Rough figures, taken from calculations and perturbed at random

zincblende BN, Ni hopping between interstitial positions, q=0 / approximate r²SCAN / 3D migration barrier 1.15 eV
C54 TiSi2, Ti-vacancy-assisted migration of Ti-site Pd / approximate r²SCAN / 3D migration barrier 4.11 eV
ZnSe, Al hopping between interstitial positions, q=+1 / approximate r²SCAN / 3D migration barrier 0.94 eV
GaSb, In hopping between interstitial positions, q=+1 / approximate HSE06 / 3D migration barrier 1.84 eV
rutile TiO2, Ar hopping between interstitial positions, q=0 / approximate r²SCAN (remark: In r2SCAN a form with the displaced host atom further from the guest, or the host further rearranged, lies up to 0.3 eV below the lowest compact form) / migration energy (Em) parallel to [0 0 1] 1.04 eV
InP, vanadium hopping between interstitial positions, q=+3, unpaired electrons: 2 / approximate r²SCAN (remark: The program warned of excitonic_instability at the lowest form or on the highest hop, so an electronic state may not be the lowest) / 3D migration barrier 1.43 eV
ZnO, O-vacancy-assisted migration of O-site S, q=0 / approximate HSE06 (remark: In r2SCAN, at the highest saddle, a mostly filled level lies 0.18 eV above the host's conduction edge, so with that method's gap the defect may not hold this charge there) / ΔEm for migration in the (0 0 1) plane 3.08 eV
rhombohedral LaAlO3, Mo hopping between interstitial positions, q=+2, unpaired electrons: 4 / approximate HSE06 (remark: If the spin changes on the way, to 2 unpaired electrons, the barrier in r2SCAN could be as low as 0.89 eV; If the spin changes on the way, to 2 unpaired electrons, the barrier in HSE06 could be as low as 0.89 eV; If the spin changes on the way, to 0 unpaired electrons, the barrier in r2SCAN in the smaller cell could be as low as 1.03 eV; In r2SCAN, in the smaller cell, this record's own spin lies at only 1.24 eV at the highest saddle of the path with 0 unpaired electrons) / 3D migration barrier 2.44 eV